None of the values below was calculated or measured; each is a machine-learned estimate of what the named method would yield. Some random noise has been added.

If ML-HSE06 is used for N on Sb's site next to Sr on Ga's site in zinc-blende GaSb (F-43m), the resulting binding energy (energy released on pairing) for neutral defects is 1.8 eV.
For the complex binding energy (neutral pair from neutral constituents, positive if bound) for the La-Ti pair (La_Ge–Ti_i) in diamond-cubic Ge, the ML-HSE06 value is 2.41 eV.
The table lists the ML-HSE06 pair binding energy for neutral pair from neutral constituents (positive = bound) for the H–vacancy complex (H_{O}–V_{Si}) in hafnon (hafnium silicate) as about 4.6 eV.
In the case of magnesium at a site normally held by Si at the buried interface of VGe₂-covered Si (110) (remark: an idealized interface), the bulk-to-interface transfer energy (dopant energy at the best interface site minus that in the semiconductor) from ML-r2SCAN is -2.22 eV.
